- Zr (P6/mmm), dilute Sc solute: ML-r2SCAN meta-GGA heat of solution from its element -0.03 eV
- Ge (P63/mmc), dilute Ag solute: ML-r2SCAN meta-GGA heat of solution from its element 1.63 eV
- Nb (Im-3m), dilute Cu solute: ML-r2SCAN meta-GGA heat of solution from its element 0.46 eV
- face-centered cubic Pt, dilute P impurity: ML-r2SCAN meta-GGA heat of solution from its element 0.37 eV